crystal  symmetry  functional  Young's modulus [GPa]
C<sub>2</sub>CuNb<sub>5</sub>S<sub>4</sub>Te<sub>2</sub>  P2<sub>1</sub>/m, No. 11  ML-r2SCAN+rVV10  107